PtAg2ZnF10 (Aem2, #39), T = 300 K by ML-r²SCAN => frequency below which heat is carried (90%) 160 cm-1
PbSr3Se4 (Pmm2, #25), T = 300 K by ML-r2SCAN+rVV10 => frequency below which heat is carried (90%) 118 cm-1
SrMn2SiAgRhS8 (P21, #4), T = 300 K by ML-r²SCAN => frequency below which heat is carried (90%) 122 cm-1
CaSr4O3F4 (C2/m, #12), T = 300 K by ML-r²SCAN => frequency below which heat is carried (90%) 180 cm-1
InK3Se3 (P4/mbm, #127), T = 300 K by ML-r2SCAN+rVV10 => frequency below which heat is carried (90%) 93 cm-1
ZrSr2GeS5 (Cmc21, #36), T = 300 K by ML-r²SCAN => frequency below which heat is carried (90%) 143 cm-1
ordered Ba0.25Sr0.75O (Cmmm, #65), T = 300 K by ML-r2SCAN+U => frequency below which heat is carried (90%) 188 cm-1
Mo2Mg2LaCaN7 (Pbcm, #57), T = 300 K by ML-r²SCAN => frequency below which heat is carried (90%) 219 cm-1
SnGa2I8 (C2/m, #12), T = 300 K by ML-r²SCAN => frequency below which heat is carried (90%) 68.1 cm-1
MgSb2Te4 (R-3m, #166), T = 300 K by ML-r2SCAN+rVV10 => frequency below which heat is carried (90%) 90 cm-1
Ho4Al2S2O7 (P2/c), at 300 K by ML-r²SCAN => frequency below which heat is carried (90%) 195 cm-1
Dy4Ge3S12 (C2/c, #15), T = 300 K by ML-r²SCAN => frequency below which heat is carried (90%) 138 cm-1